Machine-learning estimates, not calculations

With estimated r2SCAN+rVV10, we obtain for Fm-3m CaF2(111) on R-3m Ba2PCl(0001) a separation work of 0.37 J m-2.